Provenance: each value below was estimated by a machine-learned model emulating the named method, and none was calculated or measured. Some random noise has been added.

Estimated HSE06 predicts the pair binding strength (energy by which the neutral pair lies below its separate neutral constituents) for the H_i defect immediately neighbouring a single P atom replacing O in wurtzite ZnO to be 2.0 eV.
The estimated HSE06 number for the neutral-pair binding energy of an interstitial C atom directly beside the Sc-on-Si substitution in Si3N4 is about 2.2 eV.
Estimated HSE06 predicts the pair binding energy for Li on the Si sublattice and an extra Al atom between lattice sites side by side in SiGe, ordered as zinc blende (the real alloy is random) (remark: all defects neutral) to be 2.90 eV.
System: Cd at a site normally held by Ge immediately neighbouring B on the Si sublattice in SiGe, ordered as zinc blende (the real alloy is random) (remark: all defects neutral); functional: estimated HSE06; defect-defect binding energy: about 0.58 eV.
For a system consisting of an interstitial Nb atom at the boundary between SiGe(110) and a film of Tl (hcp) (remark: an idealized interface), the estimated r2SCAN interfacial dopant segregation energy is -1.7 eV.
With the estimated r2SCAN+rVV10 functional, the relaxed separation work (lower of the values for leaving the impurity on the film or on the substrate) for a film of TiN(001) on NaCl(001) (rock salt structure) with B at 1/2 monolayer coverage at the interface (remark: this method failed a lab check: a work of adhesion's change between two substrates) works out to 0.3 J/m2.
